# A fitted model's guesses

an ML model of a dielectric-dependent hybrid with spin–orbit coupling gives β-In0.25Ga1.75O3/β-Al1.25Ga0.75O3 on β-Ga2O3(001) (remark: this method failed a lab check) a conduction-band offset (β-Al1.25Ga0.75O3 minus β-In0.25Ga1.75O3) of 1.3 eV.
an ML model of a dielectric-dependent hybrid with spin–orbit coupling gives the KNbO3/PbTi0.75Sn0.25O3 heterojunction, pseudomorphic on K0.5Ag0.5NbO3(001) (remark: this method failed a lab check) a conduction-band offset (PbSn0.25Ti0.75O3 minus KNbO3) of 0.5 eV.
an ML model of a dielectric-dependent hybrid with spin–orbit coupling gives the NaSbO3/NaSb0.5Ta0.5O3 heterojunction, pseudomorphic on LSAT(001) (remark: this method failed a lab check) a conduction-band offset (NaTa0.5Sb0.5O3 minus NaSbO3) of 2.0 eV.
an ML model of a dielectric-dependent hybrid with spin–orbit coupling predicts that Sr0.5Ca0.5Zr0.75Hf0.25O3/YGa0.25Lu0.75O3 on YInO3(001) (remark: this method failed a lab check) has a conduction-band offset (YGa0.25Lu0.75O3 minus Sr0.5Ca0.5Zr0.75Hf0.25O3) of 0.7 eV.
an ML model of a dielectric-dependent hybrid with spin–orbit coupling predicts that the LaScO3/PbTiO3 heterojunction, pseudomorphic on BaTiO3(001) (remark: this method failed a lab check) has a conduction-band offset (PbTiO3 minus LaScO3) of -2.8 eV.
an ML model of a dielectric-dependent hybrid with spin–orbit coupling gives the KNb0.5Ta0.5O3/BiGa0.5Al0.5O3 heterojunction, pseudomorphic on SrTiO3(001) (remark: this method failed a lab check) a conduction-band offset (BiAl0.5Ga0.5O3 minus KTa0.5Nb0.5O3) of 0.4 eV.
an ML model of a dielectric-dependent hybrid with spin–orbit coupling gives the BaTiO3/PbGe0.25Ti0.75O3 heterojunction, pseudomorphic on NdGaO3(001) (remark: this method failed a lab check) a conduction-band offset (PbTi0.75Ge0.25O3 minus BaTiO3) of 0.1 eV.
an ML model of a dielectric-dependent hybrid with spin–orbit coupling gives PbTiO3/KTa0.5Nb0.5O3 on Sr0.5Pb0.5HfO3(001) (remark: this method failed a lab check) a conduction-band offset (KTa0.5Nb0.5O3 minus PbTiO3) of -0.1 eV.
an ML model of a dielectric-dependent hybrid with spin–orbit coupling predicts that PbSnO3/Ba0.5Sr0.5TiO3 on PbHfO3(001) (remark: this method failed a lab check) has a conduction-band offset (Ba0.5Sr0.5TiO3 minus PbSnO3) of -0.1 eV.
an ML model of a dielectric-dependent hybrid with spin–orbit coupling predicts that the Sr0.5Ba0.5TiO3/YInO3 heterojunction, pseudomorphic on BaSn0.5Ge0.5O3(001) (remark: this method failed a lab check) has a conduction-band offset (YInO3 minus Ba0.5Sr0.5TiO3) of 1.4 eV.
an ML model of a dielectric-dependent hybrid with spin–orbit coupling gives PbZr0.75Ti0.25O3/BaZrO3 on KTaO3(001) (remark: this method failed a lab check) a conduction-band offset (BaZrO3 minus PbZr0.75Ti0.25O3) of 0.9 eV.
an ML model of a dielectric-dependent hybrid with spin–orbit coupling predicts that the CaSnO3/NaSbO3 heterojunction, pseudomorphic on LaAlO3(001) (remark: this method failed a lab check) has a conduction-band offset (NaSbO3 minus CaSnO3) of -1.8 eV.
an ML model of a dielectric-dependent hybrid with spin–orbit coupling predicts that the SrHfO3/Sr0.5Pb0.5Hf0.75Ge0.25O3 heterojunction, pseudomorphic on LaGaO3(001) (remark: this method failed a lab check) has a conduction-band offset (Sr0.5Pb0.5Hf0.75Ge0.25O3 minus SrHfO3) of -1.0 eV.
an ML model of a dielectric-dependent hybrid with spin–orbit coupling gives the β-Al0.25In0.25Ga1.5O3/β-Ga1.5Al0.5O3 heterojunction, pseudomorphic on β-Al0.5In0.25Ga1.25O3(010) (remark: this method failed a lab check) a conduction-band offset (β-Al0.5Ga1.5O3 minus β-Al0.25In0.25Ga1.5O3) of 0.5 eV.
an ML model of a dielectric-dependent hybrid with spin–orbit coupling gives the β-Ga1.5In0.5O3/β-Ga1.25Al0.75O3 heterojunction, pseudomorphic on β-Al0.5In0.25Ga1.25O3(−201) (remark: this method failed a lab check) a conduction-band offset (β-Al0.75Ga1.25O3 minus β-In0.5Ga1.5O3) of 0.7 eV.
an ML model of a dielectric-dependent hybrid with spin–orbit coupling gives the PbTiO3/SrGe0.5Zr0.5O3 heterojunction, pseudomorphic on PbHf0.25Sn0.75O3(001) (remark: this method failed a lab check) a conduction-band offset (SrZr0.5Ge0.5O3 minus PbTiO3) of 2.6 eV.
an ML model of a dielectric-dependent hybrid with spin–orbit coupling gives the Y0.5La0.5InO3/KNbO3 heterojunction, pseudomorphic on LaScO3(001) (remark: this method failed a lab check) a conduction-band offset (KNbO3 minus La0.5Y0.5InO3) of -1.9 eV.
an ML model of a dielectric-dependent hybrid with spin–orbit coupling gives the CaCO3/KNbO3 heterojunction, pseudomorphic on KTaO3(001) (remark: this method failed a lab check) a conduction-band offset (KNbO3 minus CaCO3) of -2.6 eV.
an ML model of a dielectric-dependent hybrid with spin–orbit coupling predicts that the β-Ga0.75Al1.25O3/β-Ga2O3 heterojunction, pseudomorphic on β-Ga2O3(001) (remark: this method failed a lab check) has a conduction-band offset (β-Ga2O3 minus β-Al1.25Ga0.75O3) of -1.1 eV.
an ML model of a dielectric-dependent hybrid with spin–orbit coupling gives the β-AlGaO3/β-Al0.25In0.25Ga1.5O3 heterojunction, pseudomorphic on β-Al0.75Ga1.25O3(010) (remark: this method failed a lab check) a conduction-band offset (β-Al0.25In0.25Ga1.5O3 minus β-AlGaO3) of -1.2 eV.
an ML model of a dielectric-dependent hybrid with spin–orbit coupling gives the KNbO3/Sr0.5Ba0.5TiO3 heterojunction, pseudomorphic on BaTiO3(001) (remark: this method failed a lab check) a conduction-band offset (Ba0.5Sr0.5TiO3 minus KNbO3) of 0.5 eV.
an ML model of a dielectric-dependent hybrid with spin–orbit coupling gives the NaTaO3/SrTi0.75Sn0.25O3 heterojunction, pseudomorphic on LaScO3(001) (remark: this method failed a lab check) a conduction-band offset (SrSn0.25Ti0.75O3 minus NaTaO3) of -0.2 eV.
an ML model of a dielectric-dependent hybrid with spin–orbit coupling gives the SrHf0.75Zr0.25O3/LaScO3 heterojunction, pseudomorphic on SrSnO3(001) (remark: this method failed a lab check) a conduction-band offset (LaScO3 minus SrZr0.25Hf0.75O3) of 0.5 eV.
an ML model of a dielectric-dependent hybrid with spin–orbit coupling gives the Ba0.5Sr0.5Hf0.25Ge0.75O3/KTaO3 heterojunction, pseudomorphic on GdScO3(001) (remark: this method failed a lab check) a conduction-band offset (KTaO3 minus Ba0.5Sr0.5Hf0.25Ge0.75O3) of -0.5 eV.
an ML model of a dielectric-dependent hybrid with spin–orbit coupling gives AgNbO3/KTa0.5Nb0.5O3 on Ba0.5Ca0.5Hf0.75Ge0.25O3(001) (remark: this method failed a lab check) a conduction-band offset (KTa0.5Nb0.5O3 minus AgNbO3) of 0.3 eV.
an ML model of a dielectric-dependent hybrid with spin–orbit coupling predicts that the CaSnO3/NaSbO3 heterojunction, pseudomorphic on KNbO3(001) (remark: this method failed a lab check) has a conduction-band offset (NaSbO3 minus CaSnO3) of -1.9 eV.
an ML model of a dielectric-dependent hybrid with spin–orbit coupling predicts that the SrGe0.75Zr0.25O3/LaInO3 heterojunction, pseudomorphic on LaInO3(001) (remark: this method failed a lab check) has a conduction-band offset (LaInO3 minus SrZr0.25Ge0.75O3) of 1.0 eV.
an ML model of a dielectric-dependent hybrid with spin–orbit coupling predicts that KTa0.5Nb0.5O3/BaTiO3 on SrTiO3(001) (remark: this method failed a lab check) has a conduction-band offset (BaTiO3 minus KTa0.5Nb0.5O3) of 0.3 eV.
an ML model of a dielectric-dependent hybrid with spin–orbit coupling gives β-In0.5Ga1.5O3/β-Al1.25In0.5Ga0.25O3 on β-Ga2O3(010) (remark: this method failed a lab check) a conduction-band offset (β-Al1.25In0.5Ga0.25O3 minus β-In0.5Ga1.5O3) of 0.9 eV.
an ML model of a dielectric-dependent hybrid with spin–orbit coupling gives the YScO3/AgNbO3 heterojunction, pseudomorphic on NdGaO3(001) (remark: this method failed a lab check) a conduction-band offset (AgNbO3 minus YScO3) of -3.7 eV.
an ML model of a dielectric-dependent hybrid with spin–orbit coupling gives the Pb0.5Ba0.5ZrO3/PbZrO3 heterojunction, pseudomorphic on Ba0.5Sr0.5Hf0.5Sn0.5O3(001) (remark: this method failed a lab check) a conduction-band offset (PbZrO3 minus Ba0.5Pb0.5ZrO3) of -0.6 eV.
an ML model of a dielectric-dependent hybrid with spin–orbit coupling predicts that the β-Ga1.25Al0.75O3/β-Ga1.75In0.25O3 heterojunction, pseudomorphic on β-In0.25Ga1.75O3(001) (remark: this method failed a lab check) has a conduction-band offset (β-In0.25Ga1.75O3 minus β-Al0.75Ga1.25O3) of -0.7 eV.